{"formula": "junction between LaAlO3 and LaGaO3 grown on BiAl0.75Sc0.25O3(001)", "xc": "an ML model of a dielectric-dependent hybrid with spin–orbit coupling", "remark": "this method failed a lab check", "hole barrier from the first layer into the second [eV]": 0.12}
{"formula": "junction between K0.5Ag0.5Ta0.75Nb0.25O3 and KNbO3 grown on LaGaO3(001)", "xc": "an ML model of a dielectric-dependent hybrid with spin–orbit coupling", "remark": "this method failed a lab check", "hole barrier from the first layer into the second [eV]": 0.37}
{"formula": "junction between LaxY1−xScO3 (x = 0.5) and PbZrO3 grown on NaNbO3(001)", "xc": "an ML model of a dielectric-dependent hybrid with spin–orbit coupling", "remark": "this method failed a lab check", "hole barrier from the first layer into the second [eV]": -0.81}
{"formula": "junction between β-Al0.25In0.5Ga1.25O3 and β-AlInxGa1−xO3 (x = 0.5) grown on β-Ga2O3(010)", "xc": "an ML model of a dielectric-dependent hybrid with spin–orbit coupling", "remark": "this method failed a lab check", "hole barrier from the first layer into the second [eV]": 0.19}
{"formula": "junction between KxAg1−xNbO3 (x = 0.5) and SrHfO3 grown on LaInO3(001)", "xc": "an ML model of a dielectric-dependent hybrid with spin–orbit coupling", "remark": "this method failed a lab check", "hole barrier from the first layer into the second [eV]": 0.85}
{"formula": "junction between β-(AlxGa1−x)2O3 (x = 0.375) and β-(AlxGa1−x)2O3 (x = 0.625) grown on β-Ga2O3(001)", "xc": "an ML model of a dielectric-dependent hybrid with spin–orbit coupling", "remark": "this method failed a lab check", "hole barrier from the first layer into the second [eV]": 0.14}
{"formula": "junction between Sr0.5Pb0.5Hf0.25Sn0.75O3 and KNbO3 grown on LSAT(001)", "xc": "an ML model of a dielectric-dependent hybrid with spin–orbit coupling", "remark": "this method failed a lab check", "hole barrier from the first layer into the second [eV]": 0.85}
{"formula": "junction between Ba0.5Pb0.5Hf0.5Ti0.5O3 and BaxPb1−xHfO3 (x = 0.5) grown on La0.5Y0.5Sc0.5Lu0.5O3(001)", "xc": "an ML model of a dielectric-dependent hybrid with spin–orbit coupling", "remark": "this method failed a lab check", "hole barrier from the first layer into the second [eV]": 0.05}
{"formula": "junction between PbSnO3 and SrxPb1−xTiO3 (x = 0.5) grown on Ca0.5Pb0.5Zr0.5Hf0.5O3(001)", "xc": "an ML model of a dielectric-dependent hybrid with spin–orbit coupling", "remark": "this method failed a lab check", "hole barrier from the first layer into the second [eV]": -0.39}
{"formula": "junction between Ba0.5Pb0.5Ti0.5Ge0.5O3 and LaAlO3 grown on KTaO3(001)", "xc": "an ML model of a dielectric-dependent hybrid with spin–orbit coupling", "remark": "this method failed a lab check", "hole barrier from the first layer into the second [eV]": 0.57}
{"formula": "junction between AgNbO3 and AgTaO3 grown on SrGeO3(001)", "xc": "an ML model of a dielectric-dependent hybrid with spin–orbit coupling", "remark": "this method failed a lab check", "hole barrier from the first layer into the second [eV]": 0.34}
{"formula": "junction between PbTiO3 and KxNa1−xNbO3 (x = 0.5) grown on Ba0.5Pb0.5TiO3(001)", "xc": "an ML model of a dielectric-dependent hybrid with spin–orbit coupling", "remark": "this method failed a lab check", "hole barrier from the first layer into the second [eV]": 1.00}
{"formula": "junction between BaSnO3 and CaHfO3 grown on NdGaO3(001)", "xc": "an ML model of a dielectric-dependent hybrid with spin–orbit coupling", "remark": "this method failed a lab check", "hole barrier from the first layer into the second [eV]": -0.40}
{"formula": "junction between NaNbO3 and NaTaxSb1−xO3 (x = 0.25) grown on GdScO3(001)", "xc": "an ML model of a dielectric-dependent hybrid with spin–orbit coupling", "remark": "this method failed a lab check", "hole barrier from the first layer into the second [eV]": 0.53}
{"formula": "Ba0.5Sr0.5Hf0.75Ti0.25O3/NaNbO3 on SrTiO3(001)", "xc": "an ML model of a dielectric-dependent hybrid with spin–orbit coupling", "remark": "this method failed a lab check", "hole barrier from the first layer into the second [eV]": -0.09}
{"formula": "β-AlIn0.5Ga0.5O3/β-Al1.5In0.5O3 on β-Al1.25In0.25Ga0.5O3(010)", "xc": "an ML model of a dielectric-dependent hybrid with spin–orbit coupling", "remark": "this method failed a lab check", "hole barrier from the first layer into the second [eV]": 0.21}
{"formula": "junction between β-AlxIn1−xGaO3 (x = 0.5) and β-AlxIn1−xGaO3 (x = 0.75) grown on β-In0.5Ga1.5O3(010)", "xc": "an ML model of a dielectric-dependent hybrid with spin–orbit coupling", "remark": "this method failed a lab check", "hole barrier from the first layer into the second [eV]": 0.13}
{"formula": "junction between LaScO3 and LaAlxLu1−xO3 (x = 0.5) grown on NdGaO3(001)", "xc": "an ML model of a dielectric-dependent hybrid with spin–orbit coupling", "remark": "this method failed a lab check", "hole barrier from the first layer into the second [eV]": -0.16}
{"formula": "junction between BiGaO3 and BaxSr1−xZrO3 (x = 0.5) grown on BiIn0.5Y0.5O3(001)", "xc": "an ML model of a dielectric-dependent hybrid with spin–orbit coupling", "remark": "this method failed a lab check", "hole barrier from the first layer into the second [eV]": 1.18}
{"formula": "junction between SrxCa1−xZrO3 (x = 0.5) and YInO3 grown on La0.5Bi0.5LuO3(001)", "xc": "an ML model of a dielectric-dependent hybrid with spin–orbit coupling", "remark": "this method failed a lab check", "hole barrier from the first layer into the second [eV]": -0.62}
{"formula": "junction between β-AlGaO3 and β-AlxIn1−xGaO3 (x = 0.75) grown on β-Al1.5In0.25Ga0.25O3(010)", "xc": "an ML model of a dielectric-dependent hybrid with spin–orbit coupling", "remark": "this method failed a lab check", "hole barrier from the first layer into the second [eV]": -0.05}
{"formula": "junction between NaTaxNb1−xO3 (x = 0.25) and LaAlxSc1−xO3 (x = 0.5) grown on BaTiO3(001)", "xc": "an ML model of a dielectric-dependent hybrid with spin–orbit coupling", "remark": "this method failed a lab check", "hole barrier from the first layer into the second [eV]": 0.17}
{"formula": "junction between LaxY1−xScO3 (x = 0.5) and LaScO3 grown on Ba0.5Sr0.5ZrO3(001)", "xc": "an ML model of a dielectric-dependent hybrid with spin–orbit coupling", "remark": "this method failed a lab check", "hole barrier from the first layer into the second [eV]": 0.01}
{"formula": "junction between β-(InxGa1−x)2O3 (x = 0.25) and β-Al0.25In0.5Ga1.25O3 grown on β-Al0.25Ga1.75O3(010)", "xc": "an ML model of a dielectric-dependent hybrid with spin–orbit coupling", "remark": "this method failed a lab check", "hole barrier from the first layer into the second [eV]": -0.10}